Machine-learned estimates follow: all values approximate what the named method would give, and none is a calculation or measurement. Some random noise has been added.

The predicted impurity-modified work of separation for a layer of CuAu (101) on a substrate of ZrO$_2$ (001) (tetragonal zirconia structure) with H impurities at 1.2e15 cm⁻² sandwiched between them (remark: not checked against measurements), using surrogate DFT-r2SCAN, is 0.19 J m⁻².
The surrogate DFT-r2SCAN value of the best-site segregation energy for the N interstitial at the buried interface of YIn$_3$-covered Si (110) (remark: an idealized interface) is about -2.78 eV.
Surrogate DFT-r2SCAN puts the segregation energy (final minus initial energy as the dopant leaves the semiconductor interior for the best interface site) for the C_i defect at the interface that Si (001) forms with Os (remark: an idealized interface) at -3.2 eV.
The surrogate DFT-HSE06 prediction for the binding energy (positive if they attract) (between neutral defects) of Be on Si's site next to Bi on Si's site in diamond cubic Si (Fd-3m) is 2.1 eV.
